Machine-learning estimates, not calculations

compound	theory	remark	work of separation [J/m²]
SrZn2As2 (10-11) covered by PdCoO2 (01-12)	surrogate r2SCAN+rVV10	this method failed a lab check: work of separation	0.91